These calculated values have been blurred a little, so none is exact.

If you need the interface segregation energy with respect to a bulk-like site in Si0.75Ge0.25 for Br in an interfacial interstitial site of the Si-on-Si0.75Ge0.25(001) heterostructure (0.83×10¹⁴ per cm²) (remark: the alloy is an ordered stand-in), approximate r²SCAN gives -0.01 eV.
Using approximate r²SCAN, we find that the Eb ((Si_Ga-Sn_Ga)^{2+} from Si_Ga^{+} + Sn_Ga^{+}, isolated defects minus complex) for a pair made of Si at the Ga position and Sn at the Ga position in InGaZnO4 (P2/m, no. 10, an ordered alloy) is -0.36 eV.
With the approximate r2SCAN+rVV10 with HSE06 band edges functional, the electron injection barrier for an Ir(110) [Fm-3m]/Sc2Si2O7(110) [C2/m] stack (remark: this method failed a lab check: a barrier's change between two metals on one substrate) works out to about 2.5 eV.
With the approximate HSE06 + SOC functional, the VBO (GaAs0.125P0.875 relative to In0.0625Al0.9375P) for the GaP0.875As0.125/Al0.9375In0.0625P heterojunction on a (110) GaP0.9375Sb0.0625 substrate works out to about 0.77 eV.
Method: approximate HSE06 + SOC; property: VBO (Al0.5Ga0.5As0.625P0.375 relative to In0.125Ga0.875As0.625P0.375); structure: Al0.5Ga0.5As0.625P0.375/In0.125Ga0.875As0.625P0.375 on GaAs(110); value: -0.14 eV.
